# ML estimates for real and hypothetical materials (not calculations)

With ML-r²SCAN, we obtain for Ho2TiSi2 (P4/mbm) an intrinsic resistivity at 300 K of 95 μΩ·cm.
With ML-r2SCAN+rVV10, we obtain for Pd (001) deposited on ZnO (11−20) (remark: this method failed a lab check) an ideal work of separation of 1.64 J/m^2.